Estimates, from a fitted model

Columns: ML-estimated band gap E_g [eV]; ML-estimated bulk modulus [gigapascals]; ML-estimated modulus of rigidity [GPa]; ML-estimated thermal conductivity [W/(m K)]; ML-estimated atomic volume Ω [Å³/atom]
RbTbTe2: 2.2, 29, 17.9, 1.52, 37.0
Al$_{0.9}$Ga$_{0.1}$As$_{0.82}$Sb$_{0.18}$: 1.8, 70, 39.4, 11.7, 23.8
bismuth nickel telluride (Bi$_{2}$NiTe$_{4}$): 0.03, 36, 19.0, 1.15, 29.0
Cs3Ce3InTe10: 1.0, 22, 11.9, 0.54, 39.5
Na1.88Li0.12Sn2Hg3S8: 2.4, 28, 12.1, 0.72, 25.3
TlPbBr$_{0.45}$I$_{2.55}$: 2.2, 17, 7.8, 0.236, 39.3
Ba0.2Sr1.8CuO3 (Immm): 1.4, 110, 61, 2.34, 14.87
lanthanum zinc selenide (La$_{2}$ZnSe$_{4}$): 2.0, 57, 27.9, 1.15, 25.8
Bi$_{0.46}$Sb$_{1.54}$Se$_{2.52}$S$_{0.48}$: 1.0, 34, 16.6, 0.62, 26.8
AgTi$_{2}$V$_{3}$O$_{12}$: 2.0, 100, 38.8, 1.95, 13.50
NaGdTe$_{2}$O$_{6}$: 3.8, 50, 25.9, 1.25, 15.50
Bi$_{1.97}$Ba$_{0.03}$Te$_{2}$Se (R$\bar{3}$m): 0.28, 39, 18.9, 0.91, 32.4
aluminum yttrium oxide (Al$_{0.17}$Y$_{1.83}$O$_{3}$): 6.0, 150, 67, 5.4, 14.38
Ga1.99Sn0.01O3: 4.9, 190, 81, 12.7, 10.43
Li$_{3}$Cs$_{3}$B$_{2}$H$_{2}$O$_{7}$: 5.7, 32, 14.9, 0.98, 14.12
cadmium vanadium selenide (Cd$_{0.9991}$V$_{0.0009}$Se): 1.8, 53, 15.2, 7.0, 28.1
rubidium potassium cadmium telluride (Rb$_{1.2}$K$_{0.8}$Cd$_{2}$Te$_{3}$) (P2$_{1}$/c): 2.1, 19, 9.0, 0.491, 36.9
Te$_{6}$SnCu$_{8}$ (Pmn2$_{1}$): 0.61, 54, 21.0, 1.14, 22.4
zirconium tin oxide (Zr$_{0.43}$Sn$_{0.6}$O$_{2}$): 4.5, 200, 99, 18.5, 11.94
La$_{0.98}$Nd$_{0.02}$Bi$_{2}$ClO$_{4}$: 2.3, 71, 34.2, 1.58, 17.56
rubidium bismuth telluride (RbBiTe$_{2}$): 0.58, 28, 15.4, 0.68, 38.0
Cs2Zn3Te4: 2.7, 22, 12.1, 0.76, 34.4
gallium iron zirconium selenide (Ga$_{0.085}$Fe$_{0.085}$ZrSe$_{2}$): 0.73, 47, 24.9, 2.01, 24.2
Ni$_{2}$KBCl$_{2}$O$_{3}$: 3.7, 35, 19.0, 3.36, 17.11
Ge3Bi4O11.95Au0.05: 3.9, 61, 40.6, 2.58, 15.28
tantalum iodide (Ta$_{3}$I$_{8}$) (R$\bar{3}$): 0.53, 19, 10.9, 1.06, 33.7
potassium niobium selenide (K$_{3}$NbSe$_{4}$): 2.5, 17, 7.1, 0.93, 32.5
iron fluoride (FeF$_{6}$): 3.0, 11, 9.2, 1.88, 13.14
Bi4GeSe7: 0.42, 45, 21.7, 0.77, 27.3
K0.4Na0.6CrS2: 1.6, 64, 36.8, 2.61, 18.77
Sb$_{1.5}$Y$_{0.5}$Te$_{3}$: 0.40, 38, 19.6, 0.98, 32.0
PbO$_{0.1125}$Te$_{0.3375}$Se$_{0.35}$S$_{0.2}$: 0.40, 46, 24.0, 0.68, 28.7